# ML estimates for materials that may not exist (not simulated directly)

When a stack of two MnSe monolayers is calculated with ML-r2SCAN+rVV10 (remark: this method failed a lab check), the work of adhesion is 0.35 J/m^2.
We ran ML-r2SCAN+rVV10 on bilayer Zr5As2Se4 (remark: this method failed a lab check) and found that its work of adhesion is 0.38 J/m^2.
We ran ML-r2SCAN+rVV10 on a stack of two CsF(H2O)2 monolayers (remark: this method failed a lab check) and found that its work of adhesion is 0.53 J/m^2.
We ran ML-r2SCAN+rVV10 on a stack of two TiCu2S4 monolayers (remark: this method failed a lab check) and found that its work of adhesion is 0.37 J/m^2.
We ran ML-r2SCAN+rVV10 on a stack of two CoTe monolayers (remark: this method failed a lab check) and found that its work of adhesion is 0.37 J/m^2.
When a stack of two TaSe2 monolayers is calculated with ML-r2SCAN+rVV10 (remark: this method failed a lab check), the work of adhesion is 0.36 J/m^2.
When a stack of two Sr(OH)2 monolayers is calculated with ML-r2SCAN+rVV10 (remark: this method failed a lab check), the work of adhesion is 0.48 J/m^2.
We ran ML-r2SCAN+rVV10 on a stack of two P2O3 monolayers (remark: this method failed a lab check) and found that its work of adhesion is 0.21 J/m^2.
When a stack of two GaSiTe3 monolayers is calculated with ML-r2SCAN+rVV10 (remark: this method failed a lab check), the work of adhesion is 0.27 J/m^2.
When a stack of two SrI2O6 monolayers is calculated with ML-r2SCAN+rVV10 (remark: this method failed a lab check), the work of adhesion is 0.65 J/m^2.
When bilayer NiPTe3 is calculated with ML-r2SCAN+rVV10 (remark: this method failed a lab check), the work of adhesion is 0.32 J/m^2.
We ran ML-r2SCAN+rVV10 on a stack of two WCrCl5 monolayers (remark: this method failed a lab check) and found that its work of adhesion is 0.22 J/m^2.
We ran ML-r2SCAN+rVV10 on a stack of two TaFeTe3 monolayers (remark: this method failed a lab check) and found that its work of adhesion is 0.33 J/m^2.
When a stack of two ScAsS4 monolayers is calculated with ML-r2SCAN+rVV10 (remark: this method failed a lab check), the work of adhesion is 0.24 J/m^2.
We ran ML-r2SCAN+rVV10 on a stack of two TaTe4Cl monolayers (remark: this method failed a lab check) and found that its work of adhesion is 0.31 J/m^2.
When a stack of two WNi2Se4 monolayers is calculated with ML-r2SCAN+rVV10 (remark: this method failed a lab check), the work of adhesion is 0.34 J/m^2.
When bilayer RhSe is calculated with ML-r2SCAN+rVV10 (remark: this method failed a lab check), the work of adhesion is 0.54 J/m^2.
When a stack of two AcCuP2Se6 monolayers is calculated with ML-r2SCAN+rVV10 (remark: this method failed a lab check), the work of adhesion is 0.27 J/m^2.
We ran ML-r2SCAN+rVV10 on a stack of two ZrTeS4 monolayers (remark: this method failed a lab check) and found that its work of adhesion is 0.25 J/m^2.
When a stack of two LiAlAs2Si6 monolayers is calculated with ML-r2SCAN+rVV10 (remark: this method failed a lab check), the work of adhesion is 0.32 J/m^2.
We ran ML-r2SCAN+rVV10 on a stack of two MnNi2Te4 monolayers (remark: this method failed a lab check) and found that its work of adhesion is 0.50 J/m^2.
When a stack of two YOCl monolayers is calculated with ML-r2SCAN+rVV10 (remark: this method failed a lab check), the work of adhesion is 0.27 J/m^2.
We ran ML-r2SCAN+rVV10 on a stack of two SnAuO3F monolayers (remark: this method failed a lab check) and found that its work of adhesion is 0.43 J/m^2.
When a stack of two SnTe2I2 monolayers is calculated with ML-r2SCAN+rVV10 (remark: this method failed a lab check), the work of adhesion is 0.24 J/m^2.